Estimates, from a fitted model

Columns: ML-estimated forbidden gap [eV]; ML-estimated volume per atom [Å^3]; ML-estimated bulk modulus [GPa]
ZnHfN₂: 2.69 12.2 190
LiPSe₂: 1.55 21 27
Ag₃Sb₀.₉₅Ge₀.₀₅S₄: 1.46 24 42
FePSe: 0.29 14.7 130
BaBiSr₀.₀₄B₀.₉₆O₄: 3.51 15.2 54
Sr0.02Mg0.98S: 5.25 17.9 75
RbCu2Ta0.92Nb0.08Te4: 1.37 31 20
CsCdCS₃F: 3.78 25 21